Surrogate-model predictions

According to ML-r2SCAN+rVV10, the AgCuS(010) (Cmcm)/CdTe(110) (F-43m) interface has a work per unit area to separate the interface into two free surfaces of 0.58 J m⁻².
According to ML-r2SCAN+rVV10, the Pd(111) (Fm-3m)/MgTe(10-10) (P6₃mc) interface (remark: this method failed a lab check: work of separation) has a work per unit area to separate the interface into two free surfaces of 1.54 J m⁻².
At the ML-r2SCAN+rVV10 level, the LiGa(110) (Fd-3m)/Ni₂Si(001) (Pnma) interface shows a work per unit area to separate the interface into two free surfaces of 2.57 J m⁻².
According to ML-r2SCAN+rVV10, C2/c Cu6Sn5(100) on Fm-3m Ir(111) has a work per unit area to separate the interface into two free surfaces of 3.33 J m⁻².
At the ML-r2SCAN+rVV10 level, the TiSe(10-10) (P6₃/mmc)/MgMoO₄(110) (C2/m) interface (remark: this method failed a lab check: work of separation) shows a work per unit area to separate the interface into two free surfaces of 0.22 J m⁻².
At the ML-r2SCAN+rVV10 level, Fd-3m MgCu2(100) on I-4 ZnAl2Se4(001) (remark: this method failed a lab check: work of separation) shows a work per unit area to separate the interface into two free surfaces of 1.35 J m⁻².
According to ML-r2SCAN+rVV10, the Bi₂Se₃(0001) (R-3m)/MgO₂H₂(0001) (P-3m1) interface has a work per unit area to separate the interface into two free surfaces of 0.24 J m⁻².
According to ML-r2SCAN+rVV10, Imm2 Cu2SnTe3(010) on P63/mmc Hf(0001) has a work per unit area to separate the interface into two free surfaces of 2.47 J m⁻².
At the ML-r2SCAN+rVV10 level, P3112 V6C5(0001) on P-3m1 CaI2(0001) (remark: this method failed a lab check: work of separation) shows a work per unit area to separate the interface into two free surfaces of 0.26 J m⁻².
According to ML-r2SCAN+rVV10, the CrO₂(101) (P4₂/mnm)/W(110) (Im-3m) interface has a work per unit area to separate the interface into two free surfaces of 3.65 J m⁻².
According to ML-r2SCAN+rVV10, P4/mmm CoPt(001) on P63/mmc NiSb(0001) has a work per unit area to separate the interface into two free surfaces of 3.46 J m⁻².
At the ML-r2SCAN+rVV10 level, the LaSn₃(110) (Pm-3m)/Rh(100) (Fm-3m) interface shows a work per unit area to separate the interface into two free surfaces of 3.54 J m⁻².
At the ML-r2SCAN+rVV10 level, the YB-terminated YB₂(11−21)–Al₃Sc(111) interface (remark: this method has passed no lab check, and failed one on pairs that react) shows a reversible work per unit area to separate the interface into two free surfaces of 2.52 J m⁻².
According to ML-r2SCAN+rVV10, the Os(0001) (P6₃/mmc)/Re(10-10) (P6₃/mmc) interface has a work per unit area to separate the interface into two free surfaces of 5.62 J m⁻².
According to ML-r2SCAN+rVV10, the BaCu₂O₂(100) (I4₁/amd)/InGaO₃(0001) (P6₃/mmc) interface has a work per unit area to separate the interface into two free surfaces of 1.12 J m⁻².
At the ML-r2SCAN+rVV10 level, the corundum-type Al₂O₃(01−12)–La(111) interface (remark: this method failed a lab check: a work of adhesion's change between two substrates) shows a reversible work per unit area to separate the interface into two free surfaces of 1.57 J m⁻².
According to ML-r2SCAN+rVV10, the TiGa₃(001) (I4/mmm)/Ti₅Si₃(10-10) (P6₃/mcm) interface has a work per unit area to separate the interface into two free surfaces of 3.61 J m⁻².
At the ML-r2SCAN+rVV10 level, the V(110) (Im-3m)/Ru(10-11) (P6₃/mmc) interface shows a work per unit area to separate the interface into two free surfaces of 6.08 J m⁻².
At the ML-r2SCAN+rVV10 level, the NbRu(111) (P4/mmm)/SrNb₄O₆(001) (P4/mmm) interface shows a work per unit area to separate the interface into two free surfaces of 2.55 J m⁻².
According to ML-r2SCAN+rVV10, the Zr(0001) (P6₃/mmc)/K₂O(110) (Fm-3m) interface (remark: this method failed a lab check: work of separation) has a work per unit area to separate the interface into two free surfaces of 1.69 J m⁻².
According to ML-r2SCAN+rVV10, the In(001) (I4/mmm)/BaAg₅(11-21) (P6/mmm) interface has a work per unit area to separate the interface into two free surfaces of 1.53 J m⁻².
According to ML-r2SCAN+rVV10, the Ti-terminated Ti₅Si₃(10−11)–Ce(001) interface (remark: this method has passed no lab check, and failed one on pairs that react) has a reversible work per unit area to separate the interface into two free surfaces of 2.91 J m⁻².
According to ML-r2SCAN+rVV10, the Pt(111) (Fm-3m)/Ta₂C(01-11) (P-3m1) interface has a work per unit area to separate the interface into two free surfaces of 4.77 J m⁻².
According to ML-r2SCAN+rVV10, the Sn(101) (I4₁/amd)/Rh₂O₃(001) (Pbcn) interface (remark: this method failed a lab check: work of separation) has a work per unit area to separate the interface into two free surfaces of 2.33 J m⁻².
At the ML-r2SCAN+rVV10 level, the SrPd₅(10-10) (P6/mmm)/SrHg(100) (Pm-3m) interface shows a work per unit area to separate the interface into two free surfaces of 2.97 J m⁻².
At the ML-r2SCAN+rVV10 level, Fd-3m LaPt2(110) on I41/amd MoB(001) shows a work per unit area to separate the interface into two free surfaces of 3.23 J m⁻².
According to ML-r2SCAN+rVV10, C2/c Cu6Sn5(100) on Fd-3m Bi2Ru2O7(110) has a work per unit area to separate the interface into two free surfaces of 1.73 J m⁻².
According to ML-r2SCAN+rVV10, the YZn(111) (Pm-3m)/TaNi₃(100) (Pmmn) interface has a work per unit area to separate the interface into two free surfaces of 3.38 J m⁻².
At the ML-r2SCAN+rVV10 level, the Ag(111) (Fm-3m)/MgCl₂(0001) (P-3m1) interface (remark: this method failed a lab check: work of separation) shows a work per unit area to separate the interface into two free surfaces of 0.31 J m⁻².
At the ML-r2SCAN+rVV10 level, the Ti₂AlN(0001) (P6₃/mmc)/Ga₂Te₅(100) (I4/m) interface (remark: this method failed a lab check: work of separation) shows a work per unit area to separate the interface into two free surfaces of 2.81 J m⁻².
According to ML-r2SCAN+rVV10, Pd(001) on Ca-ended CaZrO3(010) (orthorhombic perovskite structure) (remark: this method failed a lab check: a work of adhesion's change between two substrates) has a reversible work per unit area to separate the interface into two free surfaces of 1.34 J m⁻².
At the ML-r2SCAN+rVV10 level, the TaN(10-10) (P-62m)/TaB₂(10-11) (P6/mmm) interface shows a work per unit area to separate the interface into two free surfaces of 3.06 J m⁻².